These calculated values have been blurred a little, so none is exact

crystalline InGaZnO4, with Ga and Zn ordered in rows, Li-on-Zn substitution adjacent to a single F interstitial by approximate HSE06 (remark: Li_Zn–F_i(0) can rearrange into a lower defect; Li_Zn–F_i can rearrange into a lower defect; F_i can rearrange into a lower defect) → binding energy of the complex formed via Li_Zn(0) + F_i(0) → Li_Zn–F_i(0) 0.82 eV
HfZrO4 in Pc, Y atom occupying a Zr site beside Ta replacing a Hf atom, an ordered alloy by approximate HSE06 → charge-neutral pair binding energy 4.66 eV
HfO2 in Pca21, first-neighbour pair formed by an interstitial H atom and substitutional C on the O site by approximate HSE06 → stabilization energy of the pair in C_O(0) + H_i(+1) → C_O–H_i(+1) 1.19 eV
2H-WS2 in P63/mmc, S vacancy paired with an extra, interstitial H atom by approximate HSE06 → binding energy at E_F = the valence band's top 1.33 eV
wurtzite AlN, Si at a site normally held by Al in the first coordination shell of a single Ca atom replacing Al by approximate HSE06 → binding energy associated with Ca_Al(0) + Si_Al(+1) → Ca_Al–Si_Al(+1) 0.51 eV
rutile SnO2, In replacing a Sn atom beside a Ga atom occupying a Sn site by approximate HSE06 → binding energy of the pair in charge state -2 -0.48 eV
monoclinic ZrO2, complex of Al on the Zr site and F at an O site by approximate HSE06 → binding energy of the 0 complex 0.8 eV
zinc-blende SiGe, C atom occupying a Si site next to a P_Si substitution, an ordered alloy by approximate HSE06 (remark: C_Si–P_Si(+1) can rearrange into a lower defect; C_Si(0) can rearrange into a lower defect; P_Si(+1) can rearrange into a lower defect) → binding energy for E_F pinned at the conduction band's bottom -0.28 eV
bixbyite Y2O3, Ca_Y-F_O pair by approximate HSE06 → binding energy for Ca_Y(-1) + F_O(-1) → Ca_Y–F_O(-2) -0.66 eV
bixbyite In2O3, first-neighbour pair formed by Si substituting for In and Hf substituting for In by approximate HSE06 → equilibrium binding energy at the host's own trapped hole's level 0.05 eV
4H-SiC in P6$_3$mc, vanadium at the silicon position neighboring a vacancy on the silicon sublattice by approximate HSE06 (remark: vanadium_Si–v_Si(+1) can rearrange into a lower defect; vanadium_Si–v_Si can rearrange into a lower defect; v_Si can rearrange into a lower defect) → binding energy of the complex ($\mathrm{vanadium_{Si}}^{+}$ + $\mathrm{V_{Si}}^{0}$ -> ($\mathrm{vanadium_{Si}}$-$\mathrm{V_{Si}}$)$^{+}$, positive = bound) 0 eV
anatase TiO2, first-neighbour pair formed by Mg substituting for Ti and Al occupying one Ti site by approximate HSE06 → energy released by the reaction Al_Ti(-1) + Mg_Ti(-2) → Al_Ti–Mg_Ti(-3) -0.06 eV